Estimated by a model fitted to DFT

* CsAgO(110) with a Si3Ge(112) [diamond structure (110)] overlayer: estimated r2SCAN+rVV10 ideal work of separation (W_sep) 0.67 J m⁻²
* Bi2Ru2O7(100) with a ZrN(100) overlayer: estimated r2SCAN+rVV10 ideal work of separation (W_sep) 2.99 J m⁻²